Calculated results with some random noise added

At the approximate HSE06 level, a complex of a Ti_Hf substitution and an O_i interstitial in HfO2 in Pca21 shows a charge transition level (-3/-4) below the conduction band minimum of 0.35 eV.
According to approximate HSE06, Hf on Al's site next to Zr on Al's site in α-Al2O3 has a charge transition level (0/-1) below the conduction band minimum of 0.8 eV.
At the approximate HSE06 level, the Al_Mg substitutional defect with Ti occupying one Mg site as its nearest neighbour in rock-salt MgO shows a transition level below conduction band (+2/+1) of 1.97 eV.